Estimated by a model fitted to DFT

With ML-estimated r2SCAN+rVV10, we obtain for Pnma Ni2Si(100) on C2/c GdNbO4(010) (remark: this method failed a lab check: work of separation) a separation work of 1.32 J m-2. Calculations on Ccce AuSn4(110) grown on Fd-3m Ge(110) with ML-estimated r2SCAN+rVV10 (remark: this method failed a lab check: work of separation) yield a separation work of 1.43 J m-2. Calculations on Fm-3m Al(100) grown on Fd-3m LuRh2(110) with ML-estimated r2SCAN+rVV10 yield a separation work of 4.23 J m-2. With ML-estimated r2SCAN+rVV10, we obtain for P63/mmc Os(10-10) grown on I4/mmm Ca4As2O(001) (remark: this method failed a lab check: work of separation) a separation work of 2.49 J m-2.